Estimated by a model fitted to DFT

Q: What does estimated r2SCAN+rVV10 give for Ni3Si(110) on a Pt2Si(101) substrate?
A: The work of separation is 4.2 J/m².

Task: estimate the estimated r2SCAN+rVV10 result for Cr(110)/B-terminated MgB2(0001) (aluminium diboride type) (remark: this method has passed no lab check, and failed one on pairs that react).
Answer: work of separation 6 J/m²

Task: estimate the estimated r2SCAN+rVV10 result for Zn(0001) on HfSiO4(101) (zircon structure) (remark: this method failed a lab check: a work of adhesion's change between two substrates).
Answer: work of separation 0.9 J/m²

Task: estimate the estimated r2SCAN+rVV10 result for Fd-3m YIr2(111) on P6422 TaSi2(0001).
Answer: work of separation 4 J/m²

Q: What does estimated r2SCAN+rVV10 give for Cr3C2(101) on a ZnGeP2(101) substrate (remark: this method failed a lab check: work of separation)?
A: The work of separation is 2.5 J/m².

Task: estimate the estimated r2SCAN+rVV10 result for Fd-3m LuRh2(111) on R-3m Y2C(0001).
Answer: work of separation 3.7 J/m²

Task: estimate the estimated r2SCAN+rVV10 result for NiMnSb(111) on a Cu(100) substrate.
Answer: work of separation 2.8 J/m²

Q: What does estimated r2SCAN+rVV10 give for hexagonal NbN(10-10) on a PrN(100) substrate (remark: this method failed a lab check: work of separation)?
A: The work of separation is 1.4 J/m².

Q: What does estimated r2SCAN+rVV10 give for SrN2O6(100) on a Cu3TaSe4(100) substrate?
A: The work of separation is 0.4 J/m².

Task: estimate the estimated r2SCAN+rVV10 result for Na(110) on Zr-ended ZrB2(0001) (aluminium diboride structure) (remark: this method has passed no lab check, and failed one on pairs that react).
Answer: work of separation 1.3 J/m²

Task: estimate the estimated r2SCAN+rVV10 result for Zr2Si(211) on a body-centered cubic W(110) substrate.
Answer: work of separation 4.9 J/m²

Q: What does estimated r2SCAN+rVV10 give for Pd(111)/VSi-terminated V3Si(001) (A15 type) (remark: this method has passed no lab check, and failed one on pairs that react)?
A: The work of separation is 5 J/m².